# Values estimated by a neural network for possibly hypothetical materials (not first-principles results)

We ran ML-hybrid DFT (HSE06) on kesterite copper magnesium tin sulfide and found that its formation energy is -0.73 eV per atom.
When amorphous SiO2/HfO2 with an oxide layer of 50% Ga and 50% Lu is calculated with ML-DFT (r2SCAN) (remark: a learned potential made the glass; this method failed a lab check; the HfO2 is largely crystalline), the threshold shift is -0.078 V.
We ran ML-r2SCAN+rVV10 on a-Ga2O3–SiO2–MgO (39.9 mol% Ga2O3, 43.4 mol% SiO2, 16.8 mol% MgO) (remark: a learned potential made the glass) and found that its density is 3.94 g/cm³.
When Zr5Si4Zn [P4/mmm] is calculated with ML-DFT (r2SCAN), the bulk modulus is 133 GPa.
When Sr6YAl2Zn3O15 [P3m1] is calculated with ML-DFT (r2SCAN) (remark: without LO-TO splitting), the highest zone-center phonon frequency is 812 cm⁻¹.
When the ScZr2C2N (001) surface [I4/mmm] is calculated with ML-DFT (r2SCAN), the surface energy is 1.51 J/m².
When a silver-for-germanium substitution in germanium(IV) nitride [Fd-3m] is calculated with ML-r2SCAN with HSE06 band edges (remark: further charges may be stable), the transition level above valence band (0/-1) is 1.43 eV.
We ran ML-r2SCAN+rVV10 on TbZn4Hg2H2Br13 [P-3m1] and found that its mean electron effective mass is 0.42 electron masses.
When the cotunnite-type barium dihydride (100) surface (from the bulk band edges) is calculated with ML-DFT (r2SCAN), the ionization potential is 5.11 eV.
When an amorphous SiO2–HfO2 dielectric stack incorporating a layer of Lu–Mg–O with cation fractions of 75% Lu and 25% Mg is calculated with ML-DFT (r2SCAN) (remark: a learned potential made the glass; this method failed a lab check; the HfO2 is largely crystalline), the threshold shift is -0.264 V.
We ran ML-r2SCAN+rVV10 on In(101) on NbO(110) (niobium monoxide structure) (remark: this method failed a lab check) and found that its work of separation is 2.15 J/m².
When the LaSe/4H-SiC(000-1) interface is calculated with ML-r2SCAN with HSE06 band edges (remark: this method failed a lab check), the electron barrier is 2.82 eV.